## Al3Tl2AgSe6 (space group P3m1)
ML-r²SCAN results
bulk modulus B: 31 GPa

## amorphous Ge40Te39S21
ML-r²SCAN+rVV10 results
remark: a learned potential made the glass
Young's modulus of elasticity: 24 GPa

## Sc2Ca2O5 (space group P21/m)
ML-HSE06 results
remark: without LO-TO splitting
maximum zone-center phonon frequency (no LO-TO splitting): 702 cm⁻¹

## Bi2Al6As (space group P-3m1)
ML-r²SCAN results
plasma frequency ω_p: 4.9 eV

## (100) La2GeWO8 surface (space group I-4), from the bulk band edges
ML-HSE06 results
ionisation energy: 8.0 eV

## RbPd2S4 (space group P21/m), Pd vacancy, in the growth that favours it most
ML-r²SCAN with HSE06 band edges results
remark: further charges may be stable
formation energy with the Fermi level at midgap: 1.5 eV

## amorphous Sr-Si-O-N (cation ratio Sr:Si = 55:45, N/(N+O) = 0.08)
ML-r²SCAN results
remark: a learned potential made the glass
predicted bandgap with tail states: 3.5 eV

## amorphous Ga–Ag–Se (23 at.% Ga, 14 at.% Ag and 63 at.% Se)
ML-r²SCAN with HSE06's shift results
remark: a learned potential made the glass; this method failed a lab check
predicted Tauc gap: 1.2 eV

## In5IrTh (space group P4/mmm)
ML-r²SCAN results
E_f: -0.5 eV/atom

## (102) SnSc2MgP4 surface (space group I-42m)
ML-r²SCAN+rVV10 results
ionisation energy: 5.2 eV

## β2-ThNa2F6, substitutional Fe on the Na site (Fe_Na)
an ML model of the study of a defect (r²SCAN, against HSE06's band edges) results
remark: further charges may be stable
mid-gap defect formation energy in the most favourable chemical-potential limit: 0.2 eV

## Sb (0001)/1L-MoS2 junction
ML-r²SCAN+rVV10 results
unrelaxed interfacial cleavage energy: 0.3 J/m²